Surrogate-model predictions

cubic La (111) grown on PrMg₂ (111) / estimated r2SCAN+rVV10 / work of separation: 1.8 J/m²
Ag (111) grown on Ga₂AsP (001) [zincblende (100)] / estimated r2SCAN+rVV10 (remark: this method failed a lab check: work of separation) / work of separation: 1.2 J/m²
Ir (111) on top of TiSi-terminated Ti₅Si₃ (101̄1) / estimated r2SCAN+rVV10 (remark: this method has passed no lab check, and failed one on pairs that react) / work of separation: 5.2 J/m²
VRh₃ (111) grown on PtSn₂ (110) / estimated r2SCAN+rVV10 / work of separation: 2.9 J/m²